Approximate values: calculated results with some random noise added.

For the interface of Al₀.₆₈₇₅In₀.₃₁₂₅Sb with Ga₀.₈₇₅Al₀.₁₂₅Sb on a (001) InAs substrate, the barrier height for holes going from In₀.₃₁₂₅Al₀.₆₈₇₅Sb to Al₀.₁₂₅Ga₀.₈₇₅Sb expected from approximate HSE06 + spin-orbit coupling is -0.15 eV.
Approximate HSE06 + spin-orbit coupling barrier height for holes going from Al₀.₇₅Ga₀.₂₅Sb to AlSb for the interface of Ga₀.₂₅Al₀.₇₅Sb with aluminum antimonide on a (001) InAs substrate: 0.1 eV.
In the approximate HSE06 + spin-orbit coupling description of the interface of Zn₀.₈₇₅Mg₀.₁₂₅S₀.₉₃₇₅Te₀.₀₆₂₅ with aluminum phosphide on a (110) AlP substrate, the barrier height for holes going from Zn₀.₈₇₅Mg₀.₁₂₅S₀.₉₃₇₅Te₀.₀₆₂₅ to AlP is about -0.38 eV.
The approximate HSE06 + spin-orbit coupling functional places the barrier height for holes going from GaAs₀.₁₈₇₅Sb₀.₈₁₂₅ to InAs for GaAs0.1875Sb0.8125/InAs on GaSb(001) at 0.63 eV.
The approximate dielectric-dependent hybrid + spin-orbit coupling number for the barrier height for holes going from β-Al₁.₅Ga₀.₅O₃ to β-AlGaO₃ of the interface of β-Ga₀.₅Al₁.₅O₃ with β-AlGaO₃ on a (001) β-AlGaO₃ substrate (remark: this method failed a lab check: barrier for holes) is -0.29 eV.
The entry for the interface of AlSb₀.₆₈₇₅P₀.₃₁₂₅ with aluminum antimonide on a (001) InAs substrate records the approximate HSE06 + spin-orbit coupling barrier height for holes going from AlP₀.₃₁₂₅Sb₀.₆₈₇₅ to AlSb as about -0.19 eV.
For the interface of PbGe₀.₇₅Ti₀.₂₅O₃ with Bi₀.₅La₀.₅AlO₃ on a (001) La₀.₅Bi₀.₅AlO₃ substrate, the barrier height for holes going from PbTi₀.₂₅Ge₀.₇₅O₃ to La₀.₅Bi₀.₅AlO₃ expected from approximate dielectric-dependent hybrid + spin-orbit coupling is about 0.56 eV.
For reference, the approximate HSE06 + spin-orbit coupling barrier height for holes going from Si₀.₆₈₇₅Ge₀.₃₁₂₅ to Si₀.₈₇₅Ge₀.₁₂₅ for Si0.6875Ge0.3125/Si0.875Ge0.125 on Si0.75Ge0.25(001) is 0.32 eV.
Going by approximate HSE06 + spin-orbit coupling, the barrier height for holes going from In₀.₃₇₅Ga₀.₆₂₅As₀.₅₆₂₅Sb₀.₄₃₇₅ to Al₀.₈₁₂₅Ga₀.₁₈₇₅As₀.₆₈₇₅Sb₀.₃₁₂₅ for the interface of In₀.₃₇₅Ga₀.₆₂₅As₀.₅₆₂₅Sb₀.₄₃₇₅ with Al₀.₈₁₂₅Ga₀.₁₈₇₅As₀.₆₈₇₅Sb₀.₃₁₂₅ on a (001) InP substrate should be 0.61 eV.
Turning to In0.625Al0.0625Ga0.3125As0.8125Sb0.1875/In0.3125Al0.6875As0.8125Sb0.1875 on InP(001), the approximate HSE06 + spin-orbit coupling barrier height for holes going from In₀.₆₂₅Al₀.₀₆₂₅Ga₀.₃₁₂₅As₀.₈₁₂₅Sb₀.₁₈₇₅ to In₀.₃₁₂₅Al₀.₆₈₇₅As₀.₈₁₂₅Sb₀.₁₈₇₅ amounts to about 0.25 eV.
Our approximate HSE06 + spin-orbit coupling estimate of the barrier height for holes going from AlAs₀.₃₇₅P₀.₆₂₅ to AlAs for the interface of AlP₀.₆₂₅As₀.₃₇₅ with aluminum arsenide on a (001) GaAs substrate is -0.06 eV.
The approximate HSE06 + spin-orbit coupling number for the barrier height for holes going from Zn₀.₃₇₅Mg₀.₆₂₅S to ZnSe₀.₆₈₇₅Te₀.₃₁₂₅ of Zn0.375Mg0.625S/ZnSe0.6875Te0.3125 on GaAs(001) is -1.80 eV.
The approximate HSE06 + spin-orbit coupling value of the barrier height for holes going from In₀.₁₂₅Al₀.₈₇₅As₀.₈₁₂₅P₀.₁₈₇₅ to GaAs for the interface of In₀.₁₂₅Al₀.₈₇₅As₀.₈₁₂₅P₀.₁₈₇₅ with gallium arsenide on a (001) GaAs substrate is -0.53 eV.
For the barrier height for holes going from In₀.₁₂₅Al₀.₈₇₅As₀.₈₇₅Sb₀.₁₂₅ to In₀.₃₁₂₅Ga₀.₆₈₇₅As for the interface of In₀.₁₂₅Al₀.₈₇₅As₀.₈₇₅Sb₀.₁₂₅ with Ga₀.₆₈₇₅In₀.₃₁₂₅As on a (001) In₀.₃₁₂₅Ga₀.₆₈₇₅As substrate, the approximate HSE06 + spin-orbit coupling value is -0.5 eV.
The approximate HSE06 + spin-orbit coupling value of the barrier height for holes going from Zn₀.₁₈₇₅Cd₀.₈₁₂₅S to MgS₀.₂₅Se₀.₇₅ for the interface of Cd₀.₈₁₂₅Zn₀.₁₈₇₅S with MgSe₀.₇₅S₀.₂₅ on a (001) GaAs substrate is about 0.18 eV.
As for the interface of potassium tantalate with sodium niobate on a (001) KTaO₃ substrate, the barrier height for holes going from KTaO₃ to NaNbO₃ with approximate dielectric-dependent hybrid + spin-orbit coupling comes out at about -0.2 eV.
If approximate HSE06 + spin-orbit coupling is used for the interface of Ge₀.₂₁₈₇₅Si₀.₇₈₁₂₅ with Ge₀.₃₄₃₇₅Si₀.₆₅₆₂₅ on a (001) Si₀.₅₉₃₇₅Ge₀.₄₀₆₂₅ substrate, the resulting barrier height for holes going from Si₀.₇₈₁₂₅Ge₀.₂₁₈₇₅ to Si₀.₆₅₆₂₅Ge₀.₃₄₃₇₅ is 0.08 eV.
